Machine-learning estimates, not calculations

When hexagonal zinc sulfide (10-10) grown on orthorhombic Y3TaO7 (110) is calculated with ML-r²SCAN+rVV10, the work of separation is 0.95 J/m².
When hexagonal tantalum disulfide (0001) grown on tetragonal titanium hydride (101) is calculated with ML-r²SCAN+rVV10, the work of separation is 1.44 J/m².
When cubic potassium (110) grown on hexagonal Nb2AlC (0001) is calculated with ML-r²SCAN+rVV10, the work of separation is 0.98 J/m².
When cubic Co2FeGa (100) grown on orthorhombic ZrPtGe (100) is calculated with ML-r²SCAN+rVV10, the work of separation is 4.24 J/m².